# Neural-network predictions

We ran ML-r2SCAN+rVV10 on I4/mmm La2O2Te(101) on F-43m CdSe(110) (remark: this method failed a lab check) and found that its ideal work of separation is 0.55 J/m2.
We ran ML-r2SCAN+rVV10 on InBi(001) (P4/nmm)/TiO₂(101) (P4₂/mnm) (remark: this method failed a lab check) and found that its ideal work of separation is 0.35 J/m2.